These calculated values have been blurred a little, so none is exact

monoclinic gallium sesquioxide, S_O-H_i associate by approximate HSE06 (remark: at or just beyond a band edge in HSE06) -> transition level below conduction band (+1/-1) -0.26 eV
wurtzite AlN (P63mc), Zn on Al's site next to Zr on Al's site by approximate HSE06 -> binding energy (positive if they attract) (Zn_Al(-1) + Zr_Al(+1) → Zn_Al–Zr_Al(0)) 0.14 eV
cubic diindium trioxide, Zn_In-F_i associate by approximate HSE06 (remark: Zn_In–F_i can rearrange into a lower defect) -> transition level above valence band (-1/-2) 1.29 eV
rutile titanium(IV) oxide (#136), Al_Ti-H_i associate by approximate HSE06 (remark: sensitive to the host's soft mode) -> binding energy (positive if they attract) (between neutral defects) 2.81 eV
zircon-type hafnium(IV) silicate, P_Si-H_i associate by approximate HSE06 -> transition level above valence band (0/-2) 5.83 eV
4H-carborundum, Al_Si-Sc_Si associate by approximate HSE06 -> transition level above valence band (0/-1) 0.29 eV
ferroelectric orthorhombic hafnium(IV) oxide, Y_Hf-Y_Hf associate by approximate HSE06 -> transition level above valence band (0/-2) 0.86 eV
diamond-cubic carbon, migration of the He interstitial, q = 0 by approximate r²SCAN -> migration barrier (in all three dimensions) 2.6 eV
alpha-gallium mononitride, Cd_Ga-Si_Ga associate by approximate HSE06 -> binding energy (positive if they attract) (Cd_Ga(0) + Si_Ga(+1) → Cd_Ga–Si_Ga(+1)) 0.39 eV
monoclinic zirconium(IV) oxide (#14), C_O-Nb_Zr associate by approximate HSE06 -> binding energy (positive if they attract) (C_O(-2) + Nb_Zr(+1) → C_O–Nb_Zr(-1)) 1.37 eV
cubic yttrium sesquioxide (#206), V_O-V_O associate by approximate HSE06 -> binding energy (positive if they attract) (v_O(0) + v_O(0) → v_O–v_O(0)) -0.05 eV
La2O3 (P-3m1), Ni migration by the interstitial mechanism, hexagonal, charge +2, unpaired electrons: 2 by approximate r²SCAN (remark: The lowest form's or the saddle's largest moves, in the smaller cell and then in HSE06, add up to over 0.8 Å, so HSE06's value is less sure) -> migration barrier (within the (0 0 1) plane) 1.57 eV
beta-trisilicon tetranitride, C_Si-V_Si associate by approximate HSE06 (remark: C_Si–v_Si(+2) can rearrange into a lower defect; the host may rearrange around C_Si–v_Si(+2); C_Si–v_Si(+1) can rearrange into a lower defect; the host may rearrange around C_Si–v_Si(+1); C_Si–v_Si can rearrange into a lower defect) -> transition level above valence band (+2/+1) 0.66 eV
2H-tungsten(IV) selenide, N_Se-Ta_W associate by approximate HSE06 -> binding energy (positive if they attract) (between neutral defects) 1.34 eV
alpha-aluminum(III) oxide (#167), F_O-Mg_Al associate by approximate HSE06 -> binding energy (positive if they attract) (F_O(+1) + Mg_Al(-1) → F_O–Mg_Al(0)) 0.87 eV
α-germanium, In_Ge-S_Ge associate by approximate HSE06 (remark: a level of In_Ge–S_Ge(-1) may be missing) -> transition level above valence band (0/-1) 0.73 eV
wurtzite beryllium monoxide (#186), V_O-V_O associate by approximate HSE06 -> binding energy (positive if they attract) (between neutral defects) 0.36 eV
zincblende gallium monophosphide, Mg_Ga-V_Ga associate by approximate HSE06 (remark: Mg_Ga–v_Ga can rearrange into a lower defect; v_Ga can rearrange into a lower defect) -> binding energy (positive if they attract) (Mg_Ga(-1) + v_Ga(-3) → Mg_Ga–v_Ga(-4)) -1.13 eV
Ti (P63/mmc), Au migration by the vacancy mechanism, hcp, on Ti's site, paired with a vacancy of Ti by approximate r²SCAN -> migration barrier (within the (0 0 1) plane) 1.13 eV
diamond cubic Si (Fd-3m), Au on Si's site next to P on Si's site by approximate HSE06 -> binding energy (positive if they attract) (Au_Si(-1) + P_Si(+1) → Au_Si–P_Si(0)) 1.08 eV
wurtzite zinc monoxide (#186), F_O-V_Zn associate by approximate HSE06 -> transition level above valence band (+1/0) 0.4 eV
garnet Y3Al5O12, migration of the Si interstitial, q = +4 by approximate r²SCAN -> migration barrier (in all three dimensions) 1.83 eV
sphalerite zinc telluride, P_Te-P_Te associate by approximate HSE06 -> binding energy (positive if they attract) (P_Te(-1) + P_Te(-1) + 3 h⁺ → P_Te–P_Te(+1)) 0.38 eV
zirconium(IV) silicate (ZrSiO4) (#141), N_O by approximate HSE06 -> transition level below conduction band (+2/+1) 4.84 eV